Estimated by a model fitted to DFT

Crystal	Symmetry	System	Method	Result
cubic calcium difluoride	Fm-3m, #225	nearest-neighbor B_Ca–Ge_Ca pair	ML-predicted HSE06 hybrid DFT	pair binding energy for EF = Ev + Eg/2 (energy released on pairing) 1.15 eV
monoclinic ordered Hf0.5Zr0.5O2	Pc, #7	nearest-neighbor W_Hf–V_Zr pair, ordered alloy phase	ML-HSE06 hybrid DFT	pair binding energy for (W_Hf-V_Zr)⁴⁻ from W_Hf⁰ + V_Zr⁴⁻ (energy released on pairing) 0.22 eV
4H-carborundum	-	nearest-neighbor Cl_C–S_Si pair	ML-predicted HSE06 hybrid DFT	pair binding energy for n-type limit, EF = Ec (energy released on pairing) 2.12 eV
c-diindium trioxide	-	nearest-neighbor B_In–Mg_In pair	ML-predicted HSE06 hybrid DFT	pair binding energy for (B_In-Mg_In)⁻ from B_In⁰ + Mg_In⁻ (energy released on pairing) 0.07 eV